Rough figures, taken from calculations and perturbed at random

formula & symmetry & case & theory & remark & result \\
\hline
bixbyite In2O3 & - & C_O substitutional defect next to the Si_In substitutional defect & approximate HSE06 & C_O–Si_In(+5) has rearranged away from the named sites; C_O–Si_In(+5) may not be converged; C_O–Si_In(+4) has rearranged away from the named sites & +5/+4 charge-state transition energy above the VBM 1.63 eV \\
wurtzite BeO & P63mc & complex of B replacing a Be atom and a F_O substitution & approximate HSE06 & B_Be–F_O can rearrange into a lower defect & transition level for -1/-2 relative to the VBM 7.75 eV \\
WSe2 & P63/mmc & Cl in interstitial configuration carrying total charge -1, bulk 2H & approximate r2SCAN & r2SCAN's barrier changed by -0.29 eV from the smaller supercell to the larger, so it may not be converged in the cell's size & migration enthalpy (within the (0 0 1) plane) 1.47 eV \\
HfZrO4 & Pc & Ta on Hf's site next to a vacancy of O, an ordered alloy & approximate HSE06 & - & CBM-referenced depth of ε(-2/-3) 0.64 eV \\
diamond-cubic Ge & - & Ga_Ge-V_Ge complex & approximate HSE06 & - & ε(-1/-2) − E_V 0.16 eV \\
rhombohedral LaAlO3 & - & V_Al-V_O pair & approximate HSE06 & the host may rearrange around v_Al–v_O(+1); the host may rearrange around v_Al(-1) & binding energy of the pair in charge state +1 1.97 eV \\
MoS2 & - & interstitial Au in charge state +1, bulk 2H & approximate HSE06 & r2SCAN's barrier changed by -0.11 eV from the smaller supercell to the larger, so it may not be converged in the cell's size & migration barrier (within the (0 0 1) plane) 0.38 eV \\
β-Si3N4 & - & Hf on Si's site next to Si on N's site & approximate HSE06 & - & binding energy in the neutral charge state 0.75 eV \\
MgO & Fm-3m & substitutional B on the Mg site in the first coordination shell of an interstitial H atom & approximate HSE06 & - & binding energy in the neutral charge state 5.96 eV \\
α-Al2O3 & - & first-neighbour pair formed by N occupying one O site and one Si atom in place of a host Al atom & approximate HSE06 & - & depth of the +2/+1 level below the CBM 6.88 eV \\
SiC & F-43m & K interstitial in the +1 charge state, 3C, unpaired electrons: 2 & approximate r2SCAN & If the spin changes on the way, to 0 unpaired electrons, the barrier in r2SCAN could be as low as 1.42 eV; If the spin changes on the way, to 0 unpaired electrons, the barrier in HSE06 could be as low as 1.24 eV & rate-limiting migration barrier (in all three dimensions) 1.44 eV \\
bulk hexagonal BN & - & Mg in place of one B atom paired with Mg substituting for B & approximate HSE06 & Mg_B–Mg_B can rearrange into a lower defect & binding energy with pair and constituents neutral 3.24 eV \\
silicon & - & Ga_Si-F_i pair & approximate HSE06 & - & pair binding energy for a Fermi level at the conduction band's bottom 0.03 eV \\
GeO2 & - & +2 state of Ni interstitial, rutile, unpaired electrons: 2 & approximate r2SCAN & By the program's test, r2SCAN's top is a crossing of two electronic states, and not a smooth saddle & diffusion barrier (along [0 0 1]) 0.89 eV \\
o-HfO2 & Pca21 & Ta_Hf-Y_Hf complex & approximate HSE06 & some electrons of Ta_Hf–Y_Hf(-4) may be the host's own; some electrons of Ta_Hf–Y_Hf(-5) may be the host's own; Ta_Hf–Y_Hf(-5) may not be converged & -4/-5 ionization level above the VBM 6.03 eV \\
InGaZnO4 & P2/m & Li occupying one Zn site next to Sn occupying one In site, an ordered alloy & approximate HSE06 & - & binding energy (positive if they attract) (Li_Zn(0) + Sn_In(+1) → Li_Zn–Sn_In(+1)) 0.2 eV \\
bixbyite Sc2O3 & - & 1NN complex of the Al_Sc substitutional defect with one N atom in place of a host O atom & approximate HSE06 & - & transition level above valence band (0/-1) 2.28 eV \\
Cu2O & Pn-3m & interstitial Ru atom in charge state +1, cuprite, unpaired electrons: 3 & approximate r2SCAN & The search reached its limit of time before it had tried every likely hop, so a lower path is likelier than usual; The lowest form's or the saddle's largest moves, in the smaller cell and then in HSE06, add up to over 0.8 Å, so HSE06's value is less sure & migration barrier (in all three dimensions) 0.92 eV \\
bixbyite Y2O3 & - & Al_Y-Zr_Y pair & approximate HSE06 & - & association energy for Al_Y(+1) + Zr_Y(+1) → Al_Y–Zr_Y(+2) -0.11 eV \\
orthorhombic YF3 & - & Br_i in the +1 charge state & approximate r2SCAN & - & diffusion barrier (along [0 1 0]) 1 eV \\
beta-Ga2O3 & C2/m & complex of Al at a site normally held by Ga and Ga at an interstitial site at nearest-neighbour separation & approximate HSE06 & - & binding energy (positive if they attract) (Al_Ga(0) + Ga_i(+1) → Al_Ga–Ga_i(+1)) -0.09 eV \\
α-SnO & - & complex of a missing Sn atom and a vacant Sn site & approximate HSE06 & the host may rearrange around v_Sn–v_Sn(-2); v_Sn–v_Sn(-4) may not be converged & -2/-4 charge-state transition energy above the VBM 0.22 eV \\
wurtzite GaN & P63mc & Ca on Ga's site next to Mg on Ga's site & approximate HSE06 & - & binding energy (attraction positive) for Ca_Ga(-1) + Mg_Ga(-1) → Ca_Ga–Mg_Ga(-2) -0.43 eV \\
SrTiO3 & - & mobile interstitial Zn in charge state +2, tetragonal & approximate r2SCAN & - & diffusion barrier (in all three dimensions) 0.6 eV \\
zinc-blende InP & F-43m & vacant P site beside substitutional C on the P sublattice & approximate HSE06 & - & E_B (neutral) 1.08 eV \\
wurtzite AlN & P63mc & missing Al atom beside Si in place of one Al atom & approximate HSE06 & - & energy of the +2/+1 transition above the valence band top 0.48 eV \\
α-quartz SiO2 & P3221 & As_Si-V_Si pair & approximate HSE06 & As_Si–v_Si(-3) may not be converged; As_Si–v_Si(-5) can rearrange into a lower defect; the host may rearrange around As_Si–v_Si(-5); As_Si–v_Si(-5) may not be converged & -3/-5 charge-state transition energy above the VBM 6.87 eV \\
hafnon, HfSiO4 & - & substitutional N on the O sublattice next to a vacancy on the O site & approximate HSE06 & the host may rearrange around N_O–v_O(+7); N_O–v_O(+7) may not be converged; the host may rearrange around N_O–v_O(+6); N_O–v_O(+6) may not be converged & transition level below conduction band (+7/+6) 7.3 eV \\
C & Fd-3m & O on C's site next to S on C's site & approximate HSE06 & O_C–S_C(-1) has rearranged away from the named sites; O_C–S_C(-2) has rearranged away from the named sites & ε(-1/-2) referenced to the valence band edge 5.16 eV \\
zinc-blende BAs & - & V_B defect and Be substituting for B side by side & approximate HSE06 & - & binding energy (positive if they attract) (between neutral defects) 0.35 eV \\
CaF2 & Fm-3m & substitutional Al on the Ca sublattice diffusing with a Ca vacancy [-1], fluorite-type & approximate r2SCAN & - & migration barrier (in all three dimensions) 1.45 eV \\
ZnO & P63mc & mobile interstitial H carrying total charge +1, wurtzite & approximate r2SCAN & - & long-range migration barrier (in all three dimensions) 0.61 eV \\